# A fitted model's guesses for materials that may not exist (not calculations)

When a solid solution of strontium in ruthenium at a temperature of 450 K is calculated with ML-r2SCAN, the grain boundary segregation free energy is -1.69 eV.
We ran ML-r2SCAN on a solid solution of scandium in molybdenum at a temperature of 600 K and found that its grain boundary segregation free energy is -0.52 eV.
We ran ML-r2SCAN on a solid solution of gold in copper at a temperature of 750 K and found that its grain boundary segregation free energy is -0.32 eV.
We ran ML-r2SCAN on a solid solution of oxygen in molybdenum at a temperature of 800 K and found that its grain boundary segregation free energy is -2.64 eV.